Machine-learning estimates, not calculations

monoclinic HfO2 (P21/c), As on Hf's site next to Nb on Hf's site
functional: ML-predicted HSE06
binding energy associated with As_Hf(-3) + Nb_Hf(-1) → As_Hf–Nb_Hf(-4): -0.27 eV

c-Si, P replacing a Si atom paired with a Li_i interstitial
functional: ML-HSE06
remark: shallow levels aren't counted
thermodynamic charge transition level (+2/0) from the valence band: 0.87 eV

anatase TiO2 (I41/amd), first-neighbour pair formed by the Al-on-Ti substitution and the Sn_Ti substitutional defect
functional: ML-predicted HSE06
remark: shallow levels aren't counted
+1/0 charge-state transition energy above the VBM: 0.72 eV

cubic AlAs, Cl atom occupying an As site next to Si substituting for Al
functional: ML-predicted HSE06
binding energy of the pair in charge state 0: 0.73 eV

ZnSe (F-43m), Mn migration by the interstitial mechanism, zinc-blende, charge +2
functional: ML-r2SCAN
long-range migration barrier: 0.68 eV

tetragonal ZrO2, interstitial Sn atom with charge +2
functional: ML-HSE06
hopping barrier for long-range diffusion: 1.79 eV

4H-SiC, complex of an arsenic atom occupying a silicon site and a Pd_Si substitution
functional: ML-predicted HSE06
pair binding energy at total charge -1: 0.82 eV

bulk 2H-MoS2, V_Mo-Li_i pair
functional: ML-predicted HSE06
energy gain upon v_Mo(-1) + Li_i(+1) → v_Mo–Li_i(0): 0.81 eV

θ-Al2O3, first-neighbour pair formed by substitutional N on the O site and Zr at a site normally held by Al
functional: surrogate HSE06
pair binding energy (N_O(0) + Zr_Al(+1) → N_O–Zr_Al(+1)): -0.1 eV

Ge, W(Ge) diffusing via V(Ge), q = +2, diamond-cubic
functional: estimated HSE06
migration barrier: 1.77 eV

ordered crystalline IGZO, vanadium interstitial migration, triply positive
functional: surrogate DFT-r2SCAN
migration barrier: 1.09 eV

wurtzite GaN (P63mc), P_N-Cl_i pair
functional: surrogate HSE06
binding energy at E_F = the valence band's top: 0.37 eV

α-quartz SiO2, single C atom replacing O paired with the Li_i defect at nearest-neighbour distance
functional: ML-predicted HSE06
binding energy (attraction positive) for C_O(-2) + Li_i(+1) → C_O–Li_i(-1): 3.11 eV

β-Ga2O3, interstitial Pd atom carrying total charge +1
functional: ML-predicted r2SCAN
energy barrier for diffusion (excluding formation): 0.23 eV

Hf0.5Zr0.5O2 in hafnia's polar orthorhombic form, with Hf and Zr in alternate (001) planes, Ag substituting for Zr paired with Zn at a site normally held by Hf at nearest-neighbour distance
functional: ML-estimated HSE06
binding energy (attraction positive) for Ag_Zr(+1) + Zn_Hf(+1) → Ag_Zr–Zn_Hf(+2): 0.71 eV

zinc-blende ZnS (F-43m), Hf on Zn's site next to interstitial F
functional: surrogate HSE06
binding energy (positive if they attract) (Hf_Zn(0) + F_i(-1) → Hf_Zn–F_i(-1)): 0.48 eV